Machine-learning estimates, not calculations

- spinel ZnCr2O4 (100) on orthorhombic FeP2 (101): surrogate r2SCAN+rVV10 work of separation 2.01 J/m²
- cubic V3Sb (110) on cubic LaPt2 (111): surrogate r2SCAN+rVV10 work of separation 3.55 J/m²
- perovskite Ti3AlC (111) on hexagonal InGaO3 (0001): surrogate r2SCAN+rVV10 (remark: this method failed a lab check: work of separation) work of separation 3.44 J/m²
- orthorhombic CaAg (001) on trigonal La2O3 (0001): surrogate r2SCAN+rVV10 (remark: this method failed a lab check: work of separation) work of separation 0.98 J/m²
- Fm-3m Au(100) on Fm-3m NiSi2(111): surrogate r2SCAN+rVV10 work of separation 2.49 J/m²
- hcp Er (0001) on cubic MgAu (110): surrogate r2SCAN+rVV10 work of separation 2.42 J/m²
- C15 LuIr2 (110) on orthorhombic Gd3GaO6 (110): surrogate r2SCAN+rVV10 (remark: this method failed a lab check: work of separation) work of separation 2.08 J/m²
- P-3m1 Mg3Sb2(10-11) on I-42m Cu2CdGeTe4(001): surrogate r2SCAN+rVV10 work of separation 0.6 J/m²
- tetragonal TiAlN2 (001) [rock salt (100)] on spinel ZnRh2O4 (100): surrogate r2SCAN+rVV10 (remark: this method failed a lab check: work of separation) work of separation 3.9 J/m²
- Zr (0001)/PtSi (210) stack: surrogate r2SCAN+rVV10 (remark: this method has passed no lab check, and failed one on pairs that react) work of separation 3.73 J/m²
- L12 NbIr3 (111) on tetragonal Hf2Ge (112): surrogate r2SCAN+rVV10 work of separation 4.58 J/m²
- tetragonal CrO2 (101) on orthorhombic AlInN2 (110) [wurtzite (10-10)]: surrogate r2SCAN+rVV10 (remark: this method failed a lab check: work of separation) work of separation 1.79 J/m²
- Cu(111) on SnO2(110) (rutile structure): surrogate r2SCAN+rVV10 (remark: this method failed a lab check: a work of adhesion's change between two substrates) work of separation 1.73 J/m²
- CsCl-type TbZn (110) on orthorhombic BaPbO3 (001): surrogate r2SCAN+rVV10 (remark: this method failed a lab check: work of separation) work of separation 3.8 J/m²
- trigonal Ge2As2Te5 (0001) on perovskite YScO3 (110): surrogate r2SCAN+rVV10 work of separation 0.39 J/m²
- rhombohedral NaErS2 (10-14) on cubic CsPbCl3 (110): surrogate r2SCAN+rVV10 work of separation 0.44 J/m²
- hexagonal TaSi2 (0001) on hexagonal Sr (0001): surrogate r2SCAN+rVV10 work of separation 1.97 J/m²
- MAX-phase Ti2GaN (0001) on monoclinic La2Si2O7 (001): surrogate r2SCAN+rVV10 (remark: this method failed a lab check: work of separation) work of separation 1.75 J/m²
- Fm-3m Co2MnGa(100) on P6/mmm HfB2(11-20): surrogate r2SCAN+rVV10 work of separation 4.85 J/m²
- cubic Ca (111) on hexagonal AlB2 (10-12): surrogate r2SCAN+rVV10 work of separation 2.47 J/m²
- Fm-3m Rh2P(110) on Im-3m Cr(110): surrogate r2SCAN+rVV10 work of separation 4.22 J/m²
- tetragonal Nb4N5 (001) on tetragonal SrO2 (001): surrogate r2SCAN+rVV10 (remark: this method failed a lab check: work of separation) work of separation 1.87 J/m²
- Fm-3m NbN(100) on Cmcm NbB(001): surrogate r2SCAN+rVV10 work of separation 3.48 J/m²
- Pm-3m VRh3(110) on Pm-3m PbTiO3(110): surrogate r2SCAN+rVV10 (remark: this method failed a lab check: work of separation) work of separation 2.96 J/m²